Machine-learning estimates for materials that may not exist

ML-r2SCAN shifted to the HSE06 gap predicts that Rb$_2$P$_8$S$_{21}$ [C2/m] has an α$_{direct}$ at λ = 589 nm of 0.0 per μm.

ML-r2SCAN+rVV10 shifted to the HSE06 gap gives C$_{11}$H$_{16}$N$_2$O$_2$FeNb [P$\bar{1}$] an α$_{direct}$ at λ = 589 nm of 0.0 per μm.

ML-r2SCAN shifted to the HSE06 gap gives BaDy$_2$Ti$_3$O$_{10}$ [Cmcm] an α$_{direct}$ at λ = 589 nm of 0.0 per μm.

ML-r2SCAN+rVV10 shifted to the HSE06 gap predicts that Hg$_3$Se$_2$Br$_2$ [C2/m] has an α$_{direct}$ at λ = 589 nm of 0.0 per μm.

ML-r2SCAN+rVV10 shifted to the HSE06 gap gives Ba2YGdS6 [P21/c] an α$_{direct}$ at λ = 589 nm of 0.0 per μm.

ML-r2SCAN shifted to the HSE06 gap with spin–orbit coupling gives ZnGa$_2$Te$_4$ [I$\bar{4}$] an α$_{direct}$ at λ = 589 nm of 2.8 per μm.

ML-r2SCAN+rVV10 shifted to the HSE06 gap gives NaLiScCl$_6$ [C2] an α$_{direct}$ at λ = 589 nm of 0.1 per μm.

ML-r2SCAN shifted to the HSE06 gap gives Sn2SiSe4 [Pnma] an α$_{direct}$ at λ = 589 nm of 4.5 per μm.

ML-r2SCAN shifted to the HSE06 gap predicts that RbGe$_3$PaO$_9$ [P$\bar{6}$c2] has an α$_{direct}$ at λ = 589 nm of 0.0 per μm.

ML-r2SCAN+rVV10 shifted to the HSE06 gap predicts that RbLaSeS [R3m] has an α$_{direct}$ at λ = 589 nm of 0.0 per μm.

ML-r2SCAN+rVV10 shifted to the HSE06 gap gives C$_6$H$_7$WO$_2$S [Pc] an α$_{direct}$ at λ = 589 nm of 0.0 per μm.

ML-r2SCAN shifted to the HSE06 gap predicts that Yb(CO$_3$)F [C2] has an α$_{direct}$ at λ = 589 nm of 0.0 per μm.

ML-r2SCAN+rVV10 shifted to the HSE06 gap gives NaCa2ScSb2N6 [C2/m] an α$_{direct}$ at λ = 589 nm of 0.1 per μm.

ML-r2SCAN shifted to the HSE06 gap gives Ti$_3$Sn$_3$Ge$_2$O$_{16}$ [Cc] an α$_{direct}$ at λ = 589 nm of 0.0 per μm.

ML-r2SCAN+U shifted to the HSE06 gap gives LiMgTiO4 [Fdd2] an α$_{direct}$ at λ = 589 nm of 0.0 per μm.

ML-r2SCAN shifted to the HSE06 gap predicts that Rb$_3$Sr$_2$NpO$_6$ [C2/m] has an α$_{direct}$ at λ = 589 nm of 0.0 per μm.

ML-r2SCAN+rVV10 shifted to the HSE06 gap gives SrDy$_2$O$_4$ [I$\bar{4}$2m] an α$_{direct}$ at λ = 589 nm of 0.0 per μm.

ML-r2SCAN shifted to the HSE06 gap predicts that BiAgOSe [P2$_1$] has an α$_{direct}$ at λ = 589 nm of 2.4 per μm.

ML-r2SCAN shifted to the HSE06 gap gives K$_3$NbAgBiP$_2$O$_{12}$ [P$\bar{1}$] an α$_{direct}$ at λ = 589 nm of 0.0 per μm.

ML-r2SCAN shifted to the HSE06 gap gives Ba$_2$GeO$_4$ [R$\bar{3}$] an α$_{direct}$ at λ = 589 nm of 0.0 per μm.

ML-r2SCAN shifted to the HSE06 gap predicts that MgAl$_4$O$_9$ [P2/c] has an α$_{direct}$ at λ = 589 nm of 0.0 per μm.

ML-r2SCAN shifted to the HSE06 gap predicts that Sr$_3$Ca$_3$Cr$_2$N$_8$ [P2$_1$2$_1$2$_1$] has an α$_{direct}$ at λ = 589 nm of 0.0 per μm.

ML-r2SCAN+U shifted to the HSE06 gap gives Cr2SnWO8 [Cmmm] an α$_{direct}$ at λ = 589 nm of 0.0 per μm.

ML-r2SCAN+rVV10 shifted to the HSE06 gap predicts that PbZn(SO4)(OH)2 [P21/c] has an α$_{direct}$ at λ = 589 nm of 0.0 per μm.

ML-r2SCAN shifted to the HSE06 gap predicts that Ca2ZnV2O8 [R-3m] has an α$_{direct}$ at λ = 589 nm of 0.0 per μm.

ML-r2SCAN+U shifted to the HSE06 gap gives InMnO(PO$_4$) [P$\bar{1}$] an α$_{direct}$ at λ = 589 nm of 0.0 per μm.

ML-r2SCAN+rVV10 shifted to the HSE06 gap gives K$_4$TiSe$_4$ [P2$_1$/c] an α$_{direct}$ at λ = 589 nm of 0.0 per μm.

ML-r2SCAN+rVV10 shifted to the HSE06 gap predicts that Zn2SnSiAs4 [I-4] has an α$_{direct}$ at λ = 589 nm of 5.7 per μm.

ML-r2SCAN shifted to the HSE06 gap predicts that K$_9$GaGeTe$_3$Au$_4$ [F$\bar{4}$3m] has an α$_{direct}$ at λ = 589 nm of 6.1 per μm.

ML-r2SCAN shifted to the HSE06 gap predicts that CaSn2F10 [C2/c] has an α$_{direct}$ at λ = 589 nm of 0.0 per μm.

ML-r2SCAN+rVV10 shifted to the HSE06 gap predicts that C$_6$H$_5$ClN$_2$O$_2$ [P$\bar{1}$] has an α$_{direct}$ at λ = 589 nm of 0.0 per μm.

ML-r2SCAN+U shifted to the HSE06 gap gives BaCa2Cr3O6 [P1] an α$_{direct}$ at λ = 589 nm of 0.0 per μm.